Estimated by a model fitted to DFT

Compound & Functional & Work of separation W$_{sep}$ [J m⁻²] \\
\hline
film of cubic C(100) on Gd$_2$Ti$_2$O$_7$(100) & surrogate r2SCAN+rVV10 & 1.49 \\